Estimates, from a fitted model

# ML-estimated band gap [eV]; ML-estimated thermal conductivity [W/m·K]; ML-estimated formation enthalpy [eV/atom]; ML-estimated melting temperature [K]; ML-estimated atomic volume [Å³]
Pb₁.₇Sn₁.₃O₄, 2.75 2.69 -1.57 1416 14.89
Al0.4Cd4CsIn4.6Se12, 1.86 0.93 -0.76 1145 29.3
Hg₂.₈₅Sn₀.₁₅AsS₄Br, 2.36 0.427 -0.32 795 24.9
La2Bi2Si3O12, 4.10 1.71 -2.86 1619 13.55
Li₃Sr₀.₇₅Ba₀.₂₅MnN₃, 1.17 3.10 -0.72 1327 12.01
Ge₀.₁Ca₀.₉S, 3.58 3.62 -2.23 2012 22.8
BiBr₅H₈N₂, 2.52 0.76 -0.54 515 17.10
B₄ClH₂O₈Pr, 6.35 2.42 -2.55 1105 10.81
ZnSe2O4, 4.02 1.85 -1.13 804 14.18
Sr₀.₉Cd₀.₁MgSnSe₄, 2.00 0.81 -1.21 1238 28.1
O₅OsZr₂, 1.46 4.72 -2.88 2168 11.82
Mg₂N₃V, 2.48 9.6 -1.06 1738 11.89
Sn₀.₉₅Re₀.₀₅I₄, 1.83 0.496 -0.35 433 45.1
S₀.₇₅W₀.₂₅O₂, 3.22 2.79 -1.40 483 15.41
AsILi₆Se₅, 1.92 1.06 -1.02 952 22.5
K3Sb0.97B0.03, 1.05 1.05 -0.46 1042 42.1